Rough figures, taken from calculations and perturbed at random

## bixbyite Sc2O3, scandium-vacancy-assisted migration of scandium-site titanium, 2- charge state
approximate r2SCAN results
migration barrier (in all three dimensions): 2.74 eV

## monoclinic HfO2 in P21/c, La on Hf's site next to Nb on Hf's site
approximate HSE06 results
transition level below conduction band (0/-1): 1.98 eV

## corundum (Al2O3), silicon on the aluminum site adjacent to nitrogen on the oxygen site
approximate HSE06 results
transition level above valence band (+2/+1): 0.9 eV

## zinc blende Si0.5Ge0.5, germanium-site vacancy adjacent to phosphorus on the silicon site, alloy in an ordered configuration
approximate HSE06 results
remark: P_Si–v_Ge(-1) can rearrange into a lower defect; P_Si(+1) can rearrange into a lower defect; v_Ge(-2) can rearrange into a lower defect
binding energy (positive if they attract) (P_Si(+1) + v_Ge(-2) → P_Si–v_Ge(-1)): 1.58 eV

## 4H-SiC, sulfur on the carbon site adjacent to germanium on the silicon site
approximate HSE06 results
binding energy (positive if they attract) (Fermi level at the conduction band's bottom): -0.13 eV

## GaAs in F-43m, Zr migration by the interstitial mechanism, zinc-blende, charge +1, unpaired electrons: 3
approximate r2SCAN results
remark: If the spin changes on the way, to 1 unpaired electrons, the barrier in r2SCAN could be as low as 1.26 eV
migration barrier (in all three dimensions): 2.31 eV

## CdTe, cadmium-vacancy-assisted migration of cadmium-site lithium, 3- charge state
approximate r2SCAN results
remark: The guest and the vacancy have formal charges of one sign, so they may repel, and be kept together only by the definition
migration barrier (in all three dimensions): 0.75 eV

## rhombohedral LiTaO3, oxygen-vacancy-assisted migration of oxygen-site carbon, neutral charge state
approximate r2SCAN results
remark: The lowest form's or the saddle's largest moves, in the smaller cell and then in HSE06, add up to over 0.8 Å, so HSE06's value is less sure
migration barrier (within the (0 0 1) plane): 1.86 eV

## tetragonal SrTiO3 in I4/mcm, Al on Ti's site next to interstitial H
approximate HSE06 results
remark: sensitive to the host's soft mode; the perfect host can distort, which the reference lacks
binding energy (positive if they attract) (Fermi level at the conduction band's bottom): 0.27 eV

## GaN, scandium on the gallium site adjacent to phosphorus on the nitrogen site
approximate HSE06 results
binding energy (positive if they attract) (P_N(+1) + Sc_Ga(0) → P_N–Sc_Ga(+1)): -0.06 eV

## MgO, magnesium-site vacancy adjacent to sodium on the magnesium site
approximate HSE06 results
binding energy (positive if they attract) (Na_Mg(-1) + v_Mg(+1) → Na_Mg–v_Mg(0)): 0.83 eV

## zinc blende BN, interstitial nickel diffusion, neutral charge state
approximate HSE06 results
migration barrier (in all three dimensions): 1.32 eV

## C in Fd-3m, Al on C's site next to interstitial C
approximate HSE06 results
remark: Al_C–C_i(+2) has rearranged away from the named sites
transition level above valence band (+2/0): 1.15 eV

## α-quartz SiO2 in #154, zirconium on the silicon site adjacent to carbon on the silicon site
approximate HSE06 results
transition level above valence band (+1/0): 1.37 eV

## rutile TiO2, interstitial phosphorus diffusion, 5+ charge state
approximate HSE06 results
remark: In r2SCAN a form with the displaced host atom further from the guest, or the host further rearranged, lies up to 0.5 eV below the lowest compact form
migration barrier (along [0 0 1]): 0.94 eV

## zinc-blende GaP in F-43m, Te on P's site next to a vacancy of Ga
approximate HSE06 results
remark: v_Ga can rearrange into a lower defect
binding energy (positive if they attract) (Fermi level at mid-gap): 2.04 eV

## wurtzite AlN in P63mc, Ca on Al's site next to Ca on Al's site
approximate HSE06 results
transition level above valence band (0/-1): 1.04 eV

## 2H-WSe2 in #194, tungsten-site vacancy adjacent to phosphorus on the selenium site
approximate HSE06 results
remark: P_Se–v_W(+1) can rearrange into a lower defect; P_Se–v_W can rearrange into a lower defect
binding energy (positive if they attract) (Fermi level at the valence band's top): 0.89 eV

## bixbyite In2O3, interstitial tin diffusion, 4+ charge state
approximate r2SCAN results
remark: In r2SCAN a form with the displaced host atom further from the guest, or the host further rearranged, lies up to 0.9 eV below the lowest compact form; The r2SCAN search in 320 sites also met a path whose top is at only about 1.4 eV; The lowest form's or the saddle's largest moves, in the smaller cell and then in HSE06, add up to over 0.8 Å, so HSE06's value is less sure
migration barrier (in all three dimensions): 1.94 eV

## rutile GeO2 in #136, interstitial hydrogen atom adjacent to a germanium-site vacancy
approximate HSE06 results
remark: the host may rearrange around v_Ge–H_i(+1); v_Ge–H_i can rearrange into a lower defect; v_Ge(0) can rearrange into a lower defect; the host may rearrange around v_Ge(0); v_Ge can rearrange into a lower defect
binding energy (positive if they attract) (Fermi level at the valence band's top): 1.6 eV

## HfZrO4 in Pc, Mg on Hf's site next to Ti on Hf's site, an ordered alloy
approximate HSE06 results
remark: the host may rearrange around Mg_Hf–Ti_Hf(+1)
transition level above valence band (+1/0): 0.79 eV

## InGaZnO4 in #10, gallium-site vacancy adjacent to lithium on the zinc site, alloy in an ordered configuration
approximate HSE06 results
remark: Li_Zn–v_Ga(0) can rearrange into a lower defect; Li_Zn–v_Ga can rearrange into a lower defect; the host may rearrange around v_Ga(0); v_Ga can rearrange into a lower defect
binding energy (positive if they attract) (Fermi level at mid-gap): 0.86 eV

## monoclinic ZrO2, strontium on the zirconium site adjacent to magnesium on the zirconium site
approximate HSE06 results
remark: the host may rearrange around Mg_Zr–Sr_Zr(-2)
transition level below conduction band (-2/-4): 3.13 eV

## rutile SnO2 in P42/mnm, Al on Sn's site next to a vacancy of O
approximate HSE06 results
remark: at or just beyond a band edge in HSE06
transition level above valence band (+1/0): 3.16 eV

## rhombohedral perovskite LaAlO3, lanthanum-site vacancy adjacent to nitrogen on the oxygen site
approximate HSE06 results
remark: the host may rearrange around N_O–v_La(0)
binding energy (positive if they attract) (between neutral defects): 4.49 eV

## hafnon (HfSiO4), interstitial hydrogen atom adjacent to antisite silicon on the hafnium sublattice
approximate HSE06 results
transition level below conduction band (+2/+1): 6.99 eV

## beta-Si3N4, aluminum on the silicon site adjacent to aluminum on the silicon site
approximate HSE06 results
binding energy (positive if they attract) (Al_Si(-1) + Al_Si(-1) → Al_Si–Al_Si(-2)): -0.83 eV

## zinc-blende InP in F-43m, C on P's site next to interstitial H
approximate HSE06 results
binding energy (positive if they attract) (between neutral defects): 3.45 eV

## Ru, ruthenium-vacancy-assisted migration of ruthenium-site palladium
approximate r2SCAN results
migration barrier (in all three dimensions): 3.07 eV

## ZnO in P63mc, Ca migration by the interstitial mechanism, wurtzite, charge +2
approximate HSE06 results
remark: In r2SCAN a form with the displaced host atom further from the guest, or the host further rearranged, lies up to 0.3 eV below the lowest compact form
migration barrier (within the (0 0 1) plane): 0.6 eV

## bixbyite Y2O3, interstitial tungsten diffusion, 2+ charge state, unpaired electrons: 2
approximate r2SCAN results
migration barrier (in all three dimensions): 1.86 eV

## Si, interstitial copper atom adjacent to a zinc substitutional
approximate HSE06 results
transition level above valence band (+1/0): 0.24 eV